Estimates, from a fitted model

compound | ML-estimated Debye temperature θ_D [K]
Yb2HgO4 (P1) | 280
CsLaSiSe4 | 170
SmTe3PAu | 170
Eu3BiP | 190
CaAl2Mo4O12 | 600
Zr5Ni3 | 240
CNi2 | 450
MgCoSm | 240
HoMgPt (P-62m) | 210
Zr3Ni7 | 370
TcGe2O6 | 540
LaIr3Pt2 (P6/mmm) | 280
CaCo4P12 | 620
YGaP | 340
AgSn2 | 160
TiB12 | 1100
PrAlTe | 250
Ca3Al3Pb5 | 180
Tl(NiTe)2 | 160
LaNiSi3 | 440
GaSb0.4P0.6 | 350
Zn2SbCu3O6 | 370
Ca3InO | 330
RhPAs | 490